Estimates from a network trained on simulations for materials that may not exist (not calculations):

[ML-PBEsol with spin–orbit coupling] cubic Cd1 Te1 (Fm-3m, cubic): intrinsic resistivity at 300 K = 63 micro-ohm cm
[ML-r²SCAN+rVV10] trigonal Co1 In2 Te4 (P3m1, trigonal), at 300 K: lattice thermal conductivity without isotope scattering = 3.5 W/(m K)